Surrogate-model predictions

| Formula | Theory | Remark | Work of separation [J/m²] |
|---|---|---|---|
| Be(0001) (P6₃/mmc)/AlB₂(0001) (P6/mmm) | estimated r²SCAN+rVV10 | - | 2.86 |
| AlTaO₄(001) (Pbcn)/SrSe(100) (Fm-3m) | estimated r²SCAN+rVV10 | - | 0.83 |
| TiSi(001) (Pnma)/ZnSe(110) (F-43m) | estimated r²SCAN+rVV10 | this method failed a lab check: work of separation | 0.78 |
| Nb₂GaC(0001) (P6₃/mmc)/La₂O₃(0001) (P-3m1) | estimated r²SCAN+rVV10 | this method failed a lab check: work of separation | 2.11 |
| Hf₅Al₃N(10-10) (P6₃/mcm)/CuAlSe₂(110) (I-42d) | estimated r²SCAN+rVV10 | this method failed a lab check: work of separation | 1.61 |
| WB(112) (I4₁/amd)/NaF(100) (Fm-3m) | estimated r²SCAN+rVV10 | this method failed a lab check: work of separation | 0.69 |
| TiSi₂(010) (Fddd)/HoRh(111) (Pm-3m) | estimated r²SCAN+rVV10 | - | 3.98 |
| Nb(100) (Im-3m)/CsCl(100) (Pm-3m) | estimated r²SCAN+rVV10 | this method failed a lab check: work of separation | 0.71 |
| ZrTe(10-11) (P-6m2)/TiTc(110) (Pm-3m) | estimated r²SCAN+rVV10 | - | 3.05 |
| Fm-3m HfB12(110) on Fm-3m CoSi2(110) | estimated r²SCAN+rVV10 | - | 4.22 |
| Cmcm ScGe(111) on P63/mmc Ti2GaC(0001) | estimated r²SCAN+rVV10 | - | 3.38 |
| GeTe(11-20) (R3m)/RbHoO₂(10-14) (R-3m) | estimated r²SCAN+rVV10 | - | 0.5 |
| CaH₂(001) (Pnma)/RbTmO₂(0001) (R-3m) | estimated r²SCAN+rVV10 | - | 0.3 |
| YGe₃(010) (Cmcm)/SrCN₂(01-12) (R-3m) | estimated r²SCAN+rVV10 | this method failed a lab check: work of separation | 1.19 |
| Fd-3m LiZn(100) on P6222 CrSi2(10-10) | estimated r²SCAN+rVV10 | this method failed a lab check: work of separation | 2.7 |
| Ti₃AlC₂(0001) (P6₃/mmc)/ZrW₂(111) (Fd-3m) | estimated r²SCAN+rVV10 | - | 5.5 |
| P4/mmm CoPt(100) on F-43m CdTe(100) | estimated r²SCAN+rVV10 | this method failed a lab check: work of separation | 1.63 |
| VIr₃(100) (Pm-3m)/Cs₂TeBr₆(100) (Fm-3m) | estimated r²SCAN+rVV10 | this method failed a lab check: work of separation | 0.58 |
| I4/mmm NbGa3(101) on P6422 TaSi2(10-10) | estimated r²SCAN+rVV10 | - | 3.14 |
| Ti₂AlC(0001) (P6₃/mmc)/CaMg₂Bi₂(0001) (P-3m1) | estimated r²SCAN+rVV10 | this method failed a lab check: work of separation | 2.29 |
| Ba₂MgWO₆(100) (Fm-3m)/AlGaAs₂(001) (P-4m2) [zincblende (100)] | estimated r²SCAN+rVV10 | - | 1.49 |
| La₂SiO₅(10-1) (P2₁/c)/Rb₂TeCl₆(110) (Fm-3m) | estimated r²SCAN+rVV10 | - | 0.29 |
| LaYO₃(001) (Pnma)/CuInO₂(01-12) (R-3m) | estimated r²SCAN+rVV10 | - | 1.43 |
| NiAl(110)/orthorhombic perovskite-structured LaGaO₃(120) | estimated r²SCAN+rVV10 | this method failed a lab check: a work of adhesion's change between two substrates | 0.99 |